Properties predicted by machine learning for possibly hypothetical materials (not simulated directly).

With ML-HSE06, we obtain for Fr2CsGaF6 in Fm-3m an estimated band gap of 7.94 eV.
Calculations on Na3AlTe7As5 in P21 with ML-GW (G₀W₀@HSE06) yield an estimated band gap of 1.76 eV.
Calculations on Al2TiTe5 in P21/m with ML-HSE06 yield an estimated band gap of 0.18 eV.
With ML-HSE06, we obtain for AgCsGaBS4 in Pc, #7 an estimated band gap of 3.57 eV.
With ML-GW (G₀W₀@HSE06), we obtain for Na2HgZnI4 in I-42m, #121 an estimated band gap of 4.32 eV.
With ML-HSE06, we obtain for LiClF4 in I-4, #82 an estimated band gap of 5.48 eV.
With ML-HSE06+D3, we obtain for Mg2SSe in R3m an estimated band gap of 3.77 eV.
With ML-HSE06, we obtain for CrNb4Sb2SiO20 in P2, #3 an estimated band gap of 2.92 eV.
With ML-HSE06, we obtain for KCdSb in P4/nmm, #129 an estimated band gap of 0.30 eV.
With ML-DD-r2SCANH with spin-orbit coupling, we obtain for SrSi2O5 in Pnma, #62 an estimated band gap of 9.00 eV.
With ML-HSE06, we obtain for Sr5MgGeSb2O5 in Ima2, #46 an estimated band gap of 1.58 eV.
With ML-HSE06, we obtain for GaSiO2 in P-6m2, #187 an estimated band gap of 0.00 eV.
Calculations on CdB2S4 in I-4, #82 with ML-HSE06 yield an estimated band gap of 3.82 eV.
Calculations on CsPuSe2 in R-3m with ML-HSE06 yield an estimated band gap of 1.89 eV.
With ML-HSE06, we obtain for C17H13BrN4O2 in P-1, #2 an estimated band gap of 3.22 eV.
Calculations on rubidium fluoride (RbF) in Cmcm, #63 with ML-HSE06 yield an estimated band gap of 7.76 eV.